Estimated by a model fitted to DFT

## 4H-SiC, first-neighbour pair formed by the Be-on-C substitution and Pd occupying one C site
ML-estimated HSE06 results
remark: shallow levels aren't counted
charge transition level (-1/-2) below the conduction band minimum: 0.85 eV